Neural-network predictions for real and hypothetical materials (not first-principles results):

LaPa3O9 [Cmcm] by ML-HSE06 → estimated energy band gap 4.51 eV
AlCo7 [C2/m] by ML-HSE06 → estimated energy band gap 0.00 eV
NbN2H [R3m] by ML-HSE06 → estimated energy band gap 2.45 eV
Ba7CrNb4Ta4O24 [C2] by ML-HSE06 → estimated energy band gap 0.95 eV
MnRh2IrS8 [P2/m] by ML-HSE06 → estimated energy band gap 0.00 eV
GaGeS [R-3m] by ML-GW (G0W0@r2SCAN) → estimated energy band gap 1.32 eV
MgGaAsS [Pmn2_1] by ML-HSE06 → estimated energy band gap 2.17 eV
Li4Cu2Te2S [P2_1] by ML-HSE06 → estimated energy band gap 2.51 eV
BaLa4Te5 [C2/m] by ML-HSE06 → estimated energy band gap 0.00 eV
Li6Mg4Zn3H4O12 [P63/mmc] by ML-DD-RSH-CAM with spin-orbit coupling → estimated energy band gap 7.03 eV
Pb2CdI6 [P-31m] by ML-HSE06 → estimated energy band gap 3.02 eV
BaZn2Ag2Sn2 [R-3m] by ML-HSE06 → estimated energy band gap 0.00 eV